Estimated by a model fitted to DFT

Within ML-predicted r2SCAN+rVV10, NdCd(111)/Co₂FeAl(100) is found to have a work of separation W_sep of 3.25 J/m2.

Within ML-predicted r2SCAN+rVV10, LuS(100)/Fe₂B(001) is found to have a work of separation W_sep of 3.12 J/m2.

Within ML-predicted r2SCAN+rVV10, B-terminated ScB₂(112̄1) covered by Pt(111) (remark: this method has passed no lab check, and failed one on pairs that react) is found to have a work of separation W_sep of 4.99 J/m2.

Within ML-predicted r2SCAN+rVV10, LaSe(100)/ZnSe(100) (remark: this method failed a lab check: work of separation) is found to have a work of separation W_sep of 0.99 J/m2.

P63/mmc Ta3AlC2(0001) on Pnnm OsP2(010) was studied in ML-predicted r2SCAN+rVV10 (remark: this method failed a lab check: work of separation), where its work of separation W_sep equals 5.64 J/m2.

Within ML-predicted r2SCAN+rVV10, Nb₂AlC(0001)/BeO(0001)A (remark: this method failed a lab check: work of separation) is found to have a work of separation W_sep of 2.99 J/m2.

Within ML-predicted r2SCAN+rVV10, NiGe(011)/Ir(111) is found to have a work of separation W_sep of 3.29 J/m2.

Within ML-predicted r2SCAN+rVV10, P(010)/AlInN₂(100) [wurtzite (11-20)] is found to have a work of separation W_sep of 0.56 J/m2.

Within ML-predicted r2SCAN+rVV10, Co₂Al₉(011)/Tl(0001) is found to have a work of separation W_sep of 1.29 J/m2.

In(101)/NbC(100) was studied in ML-predicted r2SCAN+rVV10, where its work of separation W_sep equals 1.12 J/m2.

R-3m PtCoO2(0001) on Pm-3m BaSnO3(100) was studied in ML-predicted r2SCAN+rVV10 (remark: this method failed a lab check: work of separation), where its work of separation W_sep equals 3.48 J/m2.

Within ML-predicted r2SCAN+rVV10, Pm-3m VTc(111) on Pm-3m CuAu3(111) is found to have a work of separation W_sep of 3.64 J/m2.

Within ML-predicted r2SCAN+rVV10, YF₃(010) covered by Hf(0001) (remark: this method failed a lab check: a work of adhesion's change between two substrates) is found to have a work of separation W_sep of 0.8 J/m2.

Within ML-predicted r2SCAN+rVV10, P-4m2 CdZnTe2(100) [zincblende (110)] on I-42d CuInS2(110) is found to have a work of separation W_sep of 0.43 J/m2.

Within ML-predicted r2SCAN+rVV10, bcc W(110)/TlAsS₂(001) (remark: this method failed a lab check: work of separation) is found to have a work of separation W_sep of 2.58 J/m2.

Within ML-predicted r2SCAN+rVV10, Ge(100)/BaSnO₃(110) is found to have a work of separation W_sep of 1.59 J/m2.

Within ML-predicted r2SCAN+rVV10, NdGa₂(0001)/ε-GaSe(0001) (remark: this method failed a lab check: work of separation) is found to have a work of separation W_sep of 1.33 J/m2.

Within ML-predicted r2SCAN+rVV10, NaLuS₂(0001)/Bi₂GeTe₄(0001) is found to have a work of separation W_sep of 0.37 J/m2.

Within ML-predicted r2SCAN+rVV10, Ir₂Si(100)/NiSb(101̄0) is found to have a work of separation W_sep of 2.96 J/m2.

Within ML-predicted r2SCAN+rVV10, MoP(0001)/Ta₂Si(211) is found to have a work of separation W_sep of 5.01 J/m2.

I4/mmm Na2HgO2(001) on P-6m2 GaSe(0001) was studied in ML-predicted r2SCAN+rVV10, where its work of separation W_sep equals 0.27 J/m2.

TiC(100)/MoC(101̄0) was studied in ML-predicted r2SCAN+rVV10, where its work of separation W_sep equals 3.42 J/m2.

Within ML-predicted r2SCAN+rVV10, Fm-3m Au(110) on Fm-3m KCl(110) (remark: this method failed a lab check: work of separation) is found to have a work of separation W_sep of 0.49 J/m2.

NiGe(101)/cubic HfO₂(110) was studied in ML-predicted r2SCAN+rVV10 (remark: this method failed a lab check: work of separation), where its work of separation W_sep equals 1.32 J/m2.

Within ML-predicted r2SCAN+rVV10, CoSn₂(110)/BeO(101̄0) (remark: this method failed a lab check: work of separation) is found to have a work of separation W_sep of 0.76 J/m2.

WSi₂(101) covered by Zr(0001) was studied in ML-predicted r2SCAN+rVV10 (remark: this method has passed no lab check, and failed one on pairs that react), where its work of separation W_sep equals 4.18 J/m2.

Within ML-predicted r2SCAN+rVV10, LaCd(110)/hexagonal MoS₂(0001) (remark: this method failed a lab check: work of separation) is found to have a work of separation W_sep of 1.23 J/m2.

Within ML-predicted r2SCAN+rVV10, Nb₃B₂(100)/Zn(0001) is found to have a work of separation W_sep of 3.02 J/m2.

MgB₂(101̄0)/NiGe(101) was studied in ML-predicted r2SCAN+rVV10, where its work of separation W_sep equals 3.32 J/m2.

Within ML-predicted r2SCAN+rVV10, MgO(110) covered by Al(111) (remark: this method failed a lab check: a work of adhesion's change between two substrates) is found to have a work of separation W_sep of 1.89 J/m2.

Al(100)/FeP₂(101) was studied in ML-predicted r2SCAN+rVV10 (remark: this method failed a lab check: work of separation), where its work of separation W_sep equals 2.67 J/m2.

MgCl₂(0001)/BaSnF₆(101̄0) was studied in ML-predicted r2SCAN+rVV10, where its work of separation W_sep equals 0.16 J/m2.